Rough figures, taken from calculations and perturbed at random

crystal & case & theory & remark & result \\
\hline
corundum (Al2O3) & La on Al's site next to Mg on Al's site & approximate HSE06 & the host may rearrange around La_Al–Mg_Al(+1) & energy gain upon La_Al(+1) + Mg_Al(0) → La_Al–Mg_Al(+1) 0.71 eV \\
monoclinic HfO2 & Ca_Hf-Cu_i complex & approximate HSE06 & the host may rearrange around Ca_Hf(0) & binding energy with pair and constituents neutral 6.56 eV \\